At the ML-r2SCAN with HSE06 band edges level, NbO on CdS(10-10) (remark: this method failed a lab check) shows a Schottky barrier height for electrons of 0.23 eV.